Machine-learning estimates, not calculations

According to estimated HSE, Nb on Si's site next to Se on N's site in Si2N2O (Cmc21) has a binding energy (positive if they attract) (Nb_Si(-1) + Se_N(+1) → Nb_Si–Se_N(0)) of 1.72 eV.

At the estimated HSE level, Ge_C-Li_i in C (carbon) (Fd-3m, #227) shows a binding energy (positive if they attract) (Ge_C(0) + Li_i(-1) → Ge_C–Li_i(-1)) of 1.48 eV.

At the ML-estimated HSE level, C_O-Ga_Ti in rutile titanium(IV) oxide shows a binding energy (positive if they attract) (C_O(+6) + Ga_Ti(-1) → C_O–Ga_Ti(+5)) of 0.95 eV.

According to ML-HSE, Mo_Ga-Sb_Ga in beta-gallium sesquioxide (C2/m, #12) has a binding energy (positive if they attract) (between neutral defects) of 0.08 eV.

At the surrogate HSE level, Be_Zr-V_O in HfZrO4 (hafnium zirconate) (Pc, #7) (chemically ordered alloy) shows a binding energy (positive if they attract) (Be_Zr(-2) + v_O(+1) → Be_Zr–v_O(-1)) of 1.12 eV.

According to estimated HSE, Mg_Zr-Na_Zr in monoclinic zirconium(IV) oxide has a binding energy (positive if they attract) (between neutral defects) of 1.71 eV.

At the ML-HSE level, F_O-P_O in alpha-quartz silicon(IV) oxide (P3_221, #154) shows a binding energy (positive if they attract) (F_O(+1) + P_O(0) → F_O–P_O(+1)) of 0.97 eV.

At the ML-HSE level, Nb on Zn's site next to interstitial C in zinc-blende ZnS (F-43m) shows a binding energy (positive if they attract) (Nb_Zn(+1) + C_i(0) → Nb_Zn–C_i(+1)) of 0.71 eV.

At the ML-HSE level, Nb_Hf-K_i in HfO2 (hafnium(IV) oxide) (Pca2_1, #29) shows a binding energy (positive if they attract) (Fermi level at mid-gap) of 0.12 eV.

At the ML-predicted HSE level, P on Zn's site next to S on O's site in wurtzite ZnO (P63mc) shows a binding energy (positive if they attract) (Fermi level at mid-gap) of -0.08 eV.

At the ML-predicted HSE level, Ge_Al-Fe_i in AlN (aluminium nitride) shows a binding energy (positive if they attract) (Ge_Al(+1) + Fe_i(+2) → Ge_Al–Fe_i(+3)) of -1.26 eV.

According to ML-predicted HSE, Mn on Ga's site next to Na on Ga's site in wurtzite GaN (P63mc) has a binding energy (positive if they attract) (Mn_Ga(0) + Na_Ga(-2) → Mn_Ga–Na_Ga(-2)) of 0.42 eV.

At the surrogate HSE level, Y_Al-H_i in α-aluminum(III) oxide (R-3c, #167) shows a binding energy (positive if they attract) (Y_Al(0) + H_i(+1) → Y_Al–H_i(+1)) of 0.31 eV.

According to ML-predicted HSE, a vacancy of Ge next to interstitial Cr in diamond-cubic Ge (Fd-3m) has a binding energy (positive if they attract) (Fermi level at mid-gap) of 2.52 eV.

At the surrogate HSE level, Ag on La's site next to Hf on Al's site in rhombohedral LaAlO3 (R-3c) shows a binding energy (positive if they attract) (Ag_La(-1) + Hf_Al(+1) → Ag_La–Hf_Al(0)) of 0.47 eV.

According to ML-estimated HSE, As_F-F_i in CaF2 (calcium difluoride) (Fm-3m, #225) has a binding energy (positive if they attract) (Fermi level at mid-gap) of 1.29 eV.

At the ML-estimated HSE level, Ge on Si's site next to interstitial vanadium (V, which isn't a vacancy) in diamond cubic Si (Fd-3m) shows a binding energy (positive if they attract) (Ge_Si(0) + vanadium_i(+1) → Ge_Si–vanadium_i(+1)) of 0.06 eV.

At the ML-estimated HSE level, S on O's site next to Si on Ge's site in alpha-quartz GeO2 (P3121) shows a binding energy (positive if they attract) (between neutral defects) of -0.41 eV.

At the surrogate HSE level, Y_Zn-C_i in ZnTe (zinc telluride) shows a binding energy (positive if they attract) (Y_Zn(+1) + C_i(0) → Y_Zn–C_i(+1)) of 0.49 eV.

At the ML-predicted HSE level, Al on Sn's site next to interstitial Be in α-SnO (P4/nmm) shows a binding energy (positive if they attract) (Fermi level at the valence band's top) of 0.4 eV.

According to estimated HSE, C_Si-K_Ge in zinc-blende SiGe (chemically ordered alloy) has a binding energy (positive if they attract) (Fermi level at mid-gap) of 1.41 eV.

According to estimated HSE, Nb_Zn-H_i in InGaZnO4 (indium gallium zinc oxide) (P2/m, #10) (chemically ordered alloy) has a binding energy (positive if they attract) (Fermi level at mid-gap) of -0.77 eV.

According to ML-predicted HSE, Nb on Sn's site next to Y on Sn's site in rutile SnO2 (P42/mnm) has a binding energy (positive if they attract) (Nb_Sn(+1) + Y_Sn(0) → Nb_Sn–Y_Sn(+1)) of 0.48 eV.

According to ML-estimated HSE, Li on Mg's site next to Lu on Mg's site in MgO (Fm-3m) has a binding energy (positive if they attract) (Li_Mg(0) + Lu_Mg(+1) → Li_Mg–Lu_Mg(+1)) of 0.21 eV.

According to ML-predicted HSE, C on Zn's site next to Sc on Zn's site in zinc-blende ZnSe (F-43m) has a binding energy (positive if they attract) (C_Zn(+2) + Sc_Zn(+1) → C_Zn–Sc_Zn(+3)) of -0.43 eV.

At the estimated HSE level, Si on C's site next to vanadium (V, which isn't a vacancy) on C's site in 4H-SiC (P63mc) shows a binding energy (positive if they attract) (Si_C(0) + vanadium_C(0) → Si_C–vanadium_C(0)) of 0.22 eV.

At the estimated HSE level, Be on B's site next to W on B's site in cubic BAs (F-43m) shows a binding energy (positive if they attract) (Be_B(-1) + W_B(+1) → Be_B–W_B(0)) of 0.58 eV.

At the ML-HSE level, Be_W-Mo_W in 2H-tungsten(IV) selenide (P6_3/mmc, #194) shows a binding energy (positive if they attract) (between neutral defects) of 0.06 eV.

According to ML-estimated HSE, Ag_Si-Ge_Si in beta-trisilicon tetranitride (P6_3/m, #176) has a binding energy (positive if they attract) (Ag_Si(-3) + Ge_Si(-2) → Ag_Si–Ge_Si(-5)) of -1.82 eV.

At the estimated HSE level, Al on B's site next to interstitial Ni in h-BN (P63/mmc) shows a binding energy (positive if they attract) (between neutral defects) of 0.9 eV.

At the ML-HSE level, Nb on Si's site next to Sb on Si's site in HfSiO4 (I41/amd) shows a binding energy (positive if they attract) (Fermi level at the valence band's top) of -0.23 eV.

According to estimated HSE, Cl_P-Sb_In in InP (indium monophosphide) has a binding energy (positive if they attract) (between neutral defects) of 0.99 eV.